crystal & symmetry & functional & static relative permittivity \\
\hline
Ba$_{2}$FeWO$_{6}$ & P4/mcc, #124 & ML-r2SCAN+U and HSE06 & 28.0 \\
Li$_{4}$ZnN$_{2}$ & Immm, #71 & ML-r2SCAN & 10.5 \\
KF & Fm$\bar{3}$m, #225 & ML-r2SCAN & 5.49 \\
LaAuFeO4(O2) & P1 & ML-r2SCAN+U and HSE06 & 14.5 \\
Cs2SiN2 & Ibam & ML-r2SCAN and r2SCAN+rVV10 & 11.3 \\
Ba2ZrTe4 & I4/mmm & ML-r2SCAN and r2SCAN+rVV10 & 41.0 \\
NaPb$_{2}$(CO$_{3}$)$_{2}$F & P6$_{3}$/mmc, #194 & ML-r2SCAN and r2SCAN+rVV10 & 33.4 \\
SrPdSc$_{2}$O$_{6}$ & P6$_{3}$/mcm, #193 & ML-r2SCAN+U, with HSE06's ε∞ & 13.1 \\
InGa2Bi3Se9 & P21 & ML-r2SCAN and r2SCAN+rVV10 & 25.1 \\
Mg$_{3}$Mn$_{3}$Al$_{2}$Zn$_{9}$S$_{18}$ & R$\bar{3}$, #148 & ML-r2SCAN & 8.5 \\
La2Al3Mo3O12 & Fm-3m & ML-PBEsol+U & 13.2 \\
AgAlSnSe$_{4}$ & P$\bar{4}$, #81 & ML-r2SCANh & 9.1 \\
Ga$_{3}$CoGeBiO$_{10}$ & C2, #5 & ML-r2SCAN & 16.9 \\
HfPN3 & I212121 & ML-HSE06 & 16.6 \\
CaTa$_{2}$O$_{6}$ & Pbcn, #60 & ML-r2SCANh & 16.3 \\
Nb$_{8}$Ag$_{4}$Se$_{11}$S$_{11}$ & Pmmn, #59 & ML-r2SCAN & 12.6 \\